Estimated by a model fitted to DFT

- orthorhombic Si2N2O, one Ta atom in place of a host Si atom and the Si monovacancy on neighbouring sites: ML-estimated HSE06 binding energy in the neutral charge state 4.25 eV
- m-HfO2, nearest-neighbour configuration of a single Na atom replacing Hf and one Nb atom in place of a host Hf atom: ML-predicted HSE06 binding energy (positive if they attract) (Na_Hf(-3) + Nb_Hf(0) → Na_Hf–Nb_Hf(-3)) 0.22 eV
- α-quartz SiO2, complex of substitutional Sb on the Si sublattice and the Si vacancy: ML-HSE06 binding energy (Fermi level at the valence band's top) 1.52 eV
- quartz-type GeO2, C interstitial directly beside an extra Be atom between lattice sites: surrogate HSE06 binding energy (positive if they attract) (Fermi level at mid-gap) -0.08 eV